Surrogate-model predictions

The nearest-neighbour configuration of a vacancy on the O sublattice and a single N atom replacing O in HfO2 in Pca21 was studied in estimated HSE06 (remark: shallow levels aren't counted), where its location of ε(+1/0) above the valence band edge equals 4.08 eV.